Surrogate-model predictions for possibly hypothetical materials (not simulated directly):

Ca3MnO4 [P4/mmm], (113) surface, from the bulk band edges by ML-r2SCAN+U → ionization potential 3.45 eV
(100)-oriented BiDy3Mo6O24 surface [Pbcn], from the bulk band edges by ML-HSE06 (remark: 4f levels left out) → ionization potential 8.90 eV
(100)-oriented CF2Mo surface [Cmc21], from the bulk band edges by ML-HSE06 → ionization potential 7.59 eV
Li3LaN2 [P-3m1], (10-10) surface, from the bulk band edges by ML-HSE06 → ionization potential 2.80 eV
FePaAsO5 [C2/c], (100) surface, from the bulk band edges by ML-HSE06 → ionization potential 5.85 eV
Rb2YSbS4 [R-3m], (0001) surface, from the bulk band edges by ML-HSE06 → ionization potential 1.99 eV
(111)-oriented MnO6SbZn2 surface [P1], from the bulk band edges by ML-HSE06 → ionization potential 7.28 eV
(01-2)-oriented Ag5Bi3Lu2Te15Zn5 surface [P-1], from the bulk band edges by ML-r2SCAN+rVV10 → ionization potential 5.13 eV
(001)-oriented NbO5Y2 surface [I4/m], from the bulk band edges by ML-HSE06 → ionization potential 5.75 eV
(221)-oriented CaCdO4Sr2 surface [Pm-3m], from the bulk band edges by ML-HSE06 → ionization potential 3.87 eV
(101)-oriented ordered Ba0.5Sr0.5O surface [Pnma], from the bulk band edges by ML-r²SCAN → ionization potential 3.01 eV
(10-10)-oriented Br3CdK surface [P63/mmc], from the bulk band edges by ML-HSE06 → ionization potential 6.68 eV
(001)-oriented Ca2MoO5 surface [C2], from the bulk band edges by ML-HSE06 → ionization potential 6.16 eV
(21-31)-oriented AgO8S2V surface [R-3], from the bulk band edges by ML-r²SCAN → ionization potential 6.68 eV
(20-1)-oriented CuNa2O2 surface [C2/m], from the bulk band edges by ML-HSE06 → ionization potential 3.58 eV
(120)-oriented C3H10N2O5 surface [Pna21], from the bulk band edges by ML-r2SCAN+rVV10 → ionization potential 6.13 eV
(10-11)-oriented B2HgO6Zr surface [R-3], from the bulk band edges by ML-HSE06 → ionization potential 8.17 eV
(001)-oriented NbO4Y surface [I41/a], from the bulk band edges by ML-r²SCAN → ionization potential 7.73 eV
NiCuO2 [Cmcm], (110) surface, from the bulk band edges by ML-r²SCAN → ionization potential 5.03 eV
(110)-oriented Dy2O6S surface [C2/c], from the bulk band edges by ML-HSE06 (remark: 4f levels left out) → ionization potential 7.61 eV
(100)-oriented CsCuTe4W surface [I-4], from the bulk band edges by ML-HSE06 → ionization potential 5.08 eV
(10-1)-oriented Ca2K3O6U surface [C2/m], from the bulk band edges by ML-r²SCAN → ionization potential 2.71 eV
(011)-oriented Ge2K2MgSe8Sn surface [P-1], from the bulk band edges by ML-r2SCAN+rVV10 → ionization potential 5.44 eV
CaMoF6 [C2/m], (31-1) surface, from the bulk band edges by ML-HSE06 → ionization potential 7.29 eV
Mg8BaN6 [P63/mcm], (30-34) surface, from the bulk band edges by ML-HSE06 → ionization potential 3.52 eV
(001)-oriented MnO3Si surface [Pbcn], from the bulk band edges by ML-HSE06 → ionization potential 6.82 eV
GaCrO4 [C2/c], (010) surface, from the bulk band edges by ML-r2SCAN+U → ionization potential 7.06 eV
(1-10)-oriented Cu3NiO6 surface [P1], from the bulk band edges by ML-HSE06 → ionization potential 7.29 eV
(101)-oriented Ga4SSb2Si surface [I-42m], from the bulk band edges by ML-r2SCAN+rVV10 → ionization potential 4.78 eV
MnCa2Y2S6 [C2/m], (001) surface, from the bulk band edges by ML-r²SCAN → ionization potential 4.92 eV
(011)-oriented B8Ca2O15 surface [P-1], from the bulk band edges by ML-HSE06 → ionization potential 8.46 eV
(011)-oriented ordered FrCuBr2.25Cl0.75 surface [P-1], from the bulk band edges by ML-HSE06 → ionization potential 6.68 eV